According to ML-r2SCAN, amorphous Se81Mg19 oxynitride with 27% N (remark: a learned potential made the glass) has a predicted energy gap including band tails of 2.40 eV.
At the ML-HSE06 level, amorphous As42Ga13Se45 (remark: a learned potential made the glass) shows a predicted electronic gap not counting tail states of 1.97 eV.
According to ML-HSE06, a-Si14.7Zr14Ta5.5O55.3N10.5 (remark: a learned potential made the glass) has a predicted energy gap including band tails of 4.02 eV.
At the ML-r2SCAN+D3 level, a-GeTeSe (atomic ratio Ge:Te:Se = 42:18:40) (remark: a learned potential made the glass) shows a predicted electronic gap not counting tail states of 1.28 eV.